Estimates, from a fitted model

Yes — the room-temperature ML-estimated highest optical phonon frequency of F4ORhTl is 112 meV.

Yes — the room-temperature ML-estimated highest optical phonon frequency of Li3NbO8 is 112 meV.